Neural-network predictions for real and hypothetical materials (not first-principles results).

GaAs/GaSb0.3125P0.6875 on In0.125Al0.875As(001) by ML-HSE06+SOC (remark: this method failed a lab check) → valence band offset (GaAs relative to GaSb₀.₃₁₂₅P₀.₆₈₇₅) -0.09 eV